# Estimates from a network trained on simulations for materials that may not exist (not simulated directly)

ML-r2SCAN meta-GGA run on monoclinic Nd2AuV2O (No. 12), (40-3) surface finished: work function = 3.15 eV
ML-r2SCAN meta-GGA run on cubic tin (Sn) (No. 227), dilute Si solute finished: E_sol relative to the pure solute element = 0.75 eV
ML-HSE06 hybrid DFT run on Li5MoO4N (Cmcm) finished: high-frequency dielectric constant = 3.49
ML-r2SCAN meta-GGA run on AlSc in contact with amorphous ZrO2 (remark: a learned potential made the glass; this method failed a lab check) finished: effective metal work function = 3.64 eV
ML-r2SCAN meta-GGA run on tetragonal PdPtCu (No. 141), (116) surface finished: work function = 5.22 eV
ML-r2SCAN with hybrid band edges run on amorphous Ge0.7Ta0.3O2.15 on monolayer MoTe2 (remark: a learned potential made the glass; this method failed a lab check) finished: conduction band offset (Ge0.7Ta0.3O2.15 relative to MoTe2) = 0.53 eV
an ML model of a dielectric-dependent hybrid+SOC run on CaTi0.25Zr0.75O3/LaIn0.25Al0.75O3 heterojunction on a (001) KTaO3 substrate (remark: this method failed a lab check) finished: electron barrier from CaZr0.75Ti0.25O3 into LaAl0.75In0.25O3 = 1.41 eV
ML-RPBE run on rhombohedral TiTaC2 (No. 166), (10-14) surface finished: ΔE_ads(CH3) at the RPBE level = 0.88 eV
ML-HSE06+SOC run on In0.25Al0.5Ga0.25Sb/Ga0.375In0.625Sb heterojunction on a (001) InP substrate (remark: this method failed a lab check) finished: electron barrier from In0.25Al0.5Ga0.25Sb into In0.625Ga0.375Sb = -0.38 eV
ML-r2SCAN meta-GGA run on Tc3Ir in contact with amorphous ZrO2, with 4.5 interfacial O atoms per nm² (remark: a learned potential made the glass) finished: work of separation W_sep without relaxation = 2.80 J/m^2
ML-r2SCAN meta-GGA run on orthorhombic NH4ZnPO4 (No. 33), (010) surface, from the bulk band edges finished: ionisation energy = 6.77 eV
ML-r2SCAN meta-GGA run on hexagonal CeGa2 (No. 191), (11-20) surface finished: surface energy γ = 1.28 J/m^2
ML-r2SCAN+U run on monoclinic ZnNiPdO4 (No. 15), neutral oxygen vacancy defect, O-rich finished: defect formation energy = 2.32 eV
ML-r2SCAN+U and HSE06 run on triclinic Ca3GeFe2(CO3)6 (No. 2) finished: static dielectric constant κ = 8.7
ML-r2SCAN meta-GGA run on amorphous Fe78Si16Ta6 (remark: a learned potential made the glass) finished: mass density = 8.00 g/cc
ML-r2SCAN+rVV10 run on monoclinic LiBa3Pb3 (No. 12) finished: B0 = 26.9 GPa